ML-r2SCAN+rVV10 predicts that a rhombohedral Ba3Nb2O8(01-12)/hexagonal MoS2(0001) stack (remark: this method failed a lab check) has a work of separation per unit area of 0.3 J/m^2.
ML-r2SCAN+rVV10 gives a rhombohedral Cs2O(0001)/monoclinic Ga2O3(100) stack (remark: this method failed a lab check) a work of separation per unit area of 0.4 J/m^2.
ML-r2SCAN+rVV10 predicts that a rhombohedral SrSn2As2(0001)/cubic BAs(110) stack (remark: this method failed a lab check) has a work of separation per unit area of 0.5 J/m^2.
ML-r2SCAN+rVV10 gives a hexagonal Co(0001)/orthorhombic GeSe(100) stack (remark: this method failed a lab check) a work of separation per unit area of 1.6 J/m^2.
ML-r2SCAN+rVV10 predicts that a delafossite PtCoO2(0001)/trigonal ZrSe2(0001) stack (remark: this method failed a lab check) has a work of separation per unit area of 2.3 J/m^2.
ML-r2SCAN+rVV10 predicts that C2/c Nb2O5(100) on Pm-3n Mo3Ga(111) (remark: this method failed a lab check) has a work of separation per unit area of 2.5 J/m^2.
ML-r2SCAN+rVV10 predicts that I4/mcm Fe2B(211) on I4/mmm SrO2(001) (remark: this method failed a lab check) has a work of separation per unit area of 3.3 J/m^2.
ML-r2SCAN+rVV10 predicts that a rutile-type IrO2(110)/hexagonal MoTe2(0001) stack (remark: this method failed a lab check) has a work of separation per unit area of 0.6 J/m^2.
ML-r2SCAN+rVV10 gives a cubic Xe(110)/rhombohedral GeSb2Te4(0001) stack (remark: this method failed a lab check) a work of separation per unit area of 0.2 J/m^2.
ML-r2SCAN+rVV10 gives I4/mcm Ni2B(101) on Fm-3m ScS(100) (remark: this method failed a lab check) a work of separation per unit area of 2.4 J/m^2.
ML-r2SCAN+rVV10 gives a cubic NaBr(100)/cubic RbAu(110) stack (remark: this method failed a lab check) a work of separation per unit area of 0.3 J/m^2.
ML-r2SCAN+rVV10 predicts that a ReO3-type ScF3(110)/orthorhombic PtGeSe(010) stack (remark: this method failed a lab check) has a work of separation per unit area of 0.5 J/m^2.
ML-r2SCAN+rVV10 gives Fm-3m ThSe(100) on P-3m1 CaZn2As2(0001) (remark: this method failed a lab check) a work of separation per unit area of 1.1 J/m^2.
ML-r2SCAN+rVV10 predicts that a hexagonal HfB2(0001)/tetragonal PdHg(110) stack (remark: this method failed a lab check) has a work of separation per unit area of 3.7 J/m^2.
ML-r2SCAN+rVV10 predicts that Pnma SnS(100) on I4/mmm Ba2ZnN2(101), fit 2 (remark: this method failed a lab check) has a work of separation per unit area of 0.8 J/m^2.
ML-r2SCAN+rVV10 gives an A15 Nb3Au(111)/rhombohedral Al2O3(0001) stack (remark: this method failed a lab check) a work of separation per unit area of 2.4 J/m^2.
ML-r2SCAN+rVV10 gives R-3m PdCoO2(01-12) on P4/nmm BiOCl(001) (remark: this method failed a lab check) a work of separation per unit area of 0.5 J/m^2.
ML-r2SCAN+rVV10 gives a monoclinic TaSb2(001)/cubic SrO(100) stack (remark: this method failed a lab check) a work of separation per unit area of 1.2 J/m^2.
ML-r2SCAN+rVV10 predicts that a rhombohedral KLuS2(10-14)/rhombohedral Al2O3(01-12) stack (remark: this method failed a lab check) has a work of separation per unit area of 0.9 J/m^2.
ML-r2SCAN+rVV10 gives P-4m2 InGaSb2(100) [zincblende (110)] on Pnnm RuAs2(010) (remark: this method failed a lab check) a work of separation per unit area of 1.2 J/m^2.
ML-r2SCAN+rVV10 predicts that a tetragonal ScVO4(101)/fcc Cu(100) stack, lattice match 2 (remark: this method failed a lab check) has a work of separation per unit area of 1.0 J/m^2.
ML-r2SCAN+rVV10 gives a body-centered cubic Ta(110)/monoclinic La2SiO5(100) stack (remark: this method failed a lab check) a work of separation per unit area of 1.4 J/m^2.
ML-r2SCAN+rVV10 predicts that a hexagonal NiAs(10-11)/rhombohedral ScCl3(0001) stack (remark: this method failed a lab check) has a work of separation per unit area of 0.3 J/m^2.
ML-r2SCAN+rVV10 predicts that Im-3m Li(110) on C2/m BNbO4(001) (remark: this method failed a lab check) has a work of separation per unit area of 1.7 J/m^2.
ML-r2SCAN+rVV10 predicts that a B1 KF(100)/cubic MgAl2O4(100) stack (remark: this method failed a lab check) has a work of separation per unit area of 1.0 J/m^2.
ML-r2SCAN+rVV10 gives an orthorhombic BaZnOS(001)/tetragonal InGaSb2(100) [zincblende (110)] stack (remark: this method failed a lab check) a work of separation per unit area of 0.5 J/m^2.
ML-r2SCAN+rVV10 predicts that a B1 HoS(100)/cubic RuTe2(110) stack (remark: this method failed a lab check) has a work of separation per unit area of 1.6 J/m^2.
ML-r2SCAN+rVV10 predicts that a cubic NbRuSb(100)/wolframite-type InNbO4(010) stack (remark: this method failed a lab check) has a work of separation per unit area of 1.7 J/m^2.
ML-r2SCAN+rVV10 predicts that a rhombohedral Ga7Te10(01-12)/tetragonal InGaAs2(100) [zincblende (110)] stack (remark: this method failed a lab check) has a work of separation per unit area of 0.6 J/m^2.
ML-r2SCAN+rVV10 gives P-4m2 InGaSb2(100) [zincblende (110)] on I4/mcm Pt3Ge(211) (remark: this method failed a lab check) a work of separation per unit area of 2.0 J/m^2.
ML-r2SCAN+rVV10 gives an orthorhombic Cr3C2(001)/trigonal SrMg2Bi2(0001) stack (remark: this method failed a lab check) a work of separation per unit area of 1.8 J/m^2.
ML-r2SCAN+rVV10 predicts that a cubic TiRu(110)/hexagonal AgCoO2(10-10) stack (remark: this method failed a lab check) has a work of separation per unit area of 3.4 J/m^2.